LaScO₃/BaSnO₃ heterojunction, pseudomorphic on BiLuO₃(001) by an ML model of a dielectric-dependent hybrid+SOC (remark: this method failed a lab check) => VBM of LaScO₃ relative to BaSnO₃ 0.51 eV
ScAsO₄ in I4₁/amd, #141, Si_As by ML-HSE06 (remark: further charges may be stable) => acceptor level (0/−) above Ev 0.94 eV
K₄AlN₂Cl in P1̄, #2 by ML-r2SCAN => E_form -0.82 eV atom⁻¹
Sr₂Li₂TeSeF₂ in P4mm, #99 by ML-r2SCAN (remark: without LO-TO splitting) => ω_max(Γ) 367 cm⁻¹